Surrogate-model predictions

zinc-blende InP, interstitial Mo [+1]
functional: ML-estimated r2SCAN
migration barrier: 1.04 eV

germanium, nearest-neighbour pair of an extra Cr atom between lattice sites and the Na_i defect
functional: ML-predicted HSE06
binding energy, neutral complex from neutral partners: 0.37 eV

β-Si3N4, Br on N's site next to interstitial H
functional: ML-estimated HSE06
remark: shallow levels aren't counted
ε(+1/-1) − E_V: 4.18 eV

wurtzite ZnO, +1 state of the Ti interstitial
functional: ML-r2SCAN
migration barrier: 0.98 eV

HfO2 (P21/c), Si migration by the interstitial mechanism, monoclinic, charge 0
functional: ML-predicted HSE06
rate-limiting migration barrier: 2.31 eV

2H-MoS2, 1NN complex of Se on the S sublattice with F substituting for S
functional: surrogate HSE06
fixed-charge binding energy for F_S(+1) + Se_S(0) → F_S–Se_S(+1): 0.03 eV

hexagonal GaN, one Si atom in place of a host Ga atom adjacent to the Li interstitial
functional: ML-HSE06
binding energy (positive if they attract) (Si_Ga(+1) + Li_i(+1) → Si_Ga–Li_i(+2)): -0.5 eV

InGaZnO4 (P2/m), migration of interstitial Se, ordered crystalline, charge 0
functional: ML-estimated r2SCAN
activation energy for migration: 0.6 eV

theta-Al2O3, nearest-neighbor pair of a Be atom at an interstitial site and substitutional Ag on the Al sublattice
functional: ML-predicted HSE06
remark: shallow levels aren't counted
(+1/0) level measured from the valence band maximum: 1.09 eV

SiC (P63mc), In hopping via vacancies, 4H, on C's site, paired with a vacancy of C, charge -1
functional: ML-predicted HSE06
migration barrier: 5.31 eV

zinc-blende GaAs (F-43m), nearest-neighbor pair of niobium in place of one gallium atom and gallium substituting for arsenic
functional: ML-estimated HSE06
binding energy associated with Ga_As(-2) + Nb_Ga(0) → Ga_As–Nb_Ga(-2): 0.63 eV

m-ZrO2, 1NN complex of the W-on-Zr substitution with a single Sr atom replacing Zr
functional: ML-predicted HSE06
remark: shallow levels aren't counted
0/-1 level, VBM-referenced: 3.4 eV